Machine-learning estimates, not calculations

ML-estimated HSE06 gives the F_Te substitutional defect adjacent to interstitial K in zinc-blende CdTe a pair binding energy (F_Te(+1) + K_i(+1) → F_Te–K_i(+2)) of -0.02 eV. ML-r2SCAN gives Al-site As with an adjacent Al vacancy carrying total charge -1 in θ-Al2O3 a hopping barrier for long-range diffusion of 3.1 eV. ML-predicted HSE06 predicts that the first-neighbour pair formed by a single N atom replacing O and an interstitial C atom in monoclinic ZrO2 (remark: shallow levels aren't counted) has a +3/+1 ionization level above the VBM of 3.13 eV. ML-predicted HSE06 gives one Al atom in place of a host Hf atom next to a single Sr atom replacing Hf in monoclinic HfO2 in P21/c a defect-pair binding energy for Al_Hf(-1) + Sr_Hf(0) → Al_Hf–Sr_Hf(-1) of 1.77 eV. ML-HSE06 gives Al on Ge's site next to interstitial Fe in germanium a binding energy in the neutral charge state of 1.03 eV. ML-predicted HSE06 gives a hydrogen interstitial beside tantalum at a silicon site in beta-Si3N4 (remark: shallow levels aren't counted) a transition level for +2/0 relative to the VBM of 2.11 eV. ML-HSE06 predicts that a nearest-neighbor pair of yttrium in place of one hafnium atom and phosphorus at an oxygen site in HfZrO4 in Pc (an ordered alloy) (remark: shallow levels aren't counted) has a transition level for +4/+2 relative to the VBM of 2.24 eV. ML-predicted HSE06 predicts that an O atom occupying a Si site beside a B atom occupying a C site in 4H-SiC has a binding energy (attraction positive) for B_C(-1) + O_Si(+2) → B_C–O_Si(+1) of 2.93 eV. ML-estimated HSE06 gives C on Ga's site next to Zr on Ga's site in β-Ga2O3 a complex binding energy, C_Ga(+1) + Zr_Ga(+1) → C_Ga–Zr_Ga(+2) of 0.06 eV. surrogate HSE06 gives manganese in place of one aluminum atom paired with zinc on the aluminum site in wurtzite AlN in P63mc (remark: shallow levels aren't counted) a ε(+1/0) − E_V of 1.1 eV. surrogate HSE06 predicts that Nb on the Ga sublattice and La on the In sublattice side by side in crystalline InGaZnO4, with Ga and Zn ordered in rows has a binding energy in the neutral charge state of 0.15 eV. ML-estimated HSE06 hybrid DFT gives a tantalum-for-germanium substitution paired with the vanadium interstitial in rutile germanium dioxide in P4_2/mnm a complex binding energy (positive = bound) for Ta_{Ge}^{+} + vanadium_{i}^{0} + e⁻ -> (Ta_{Ge}–vanadium_{i})^{0} of 0.68 eV.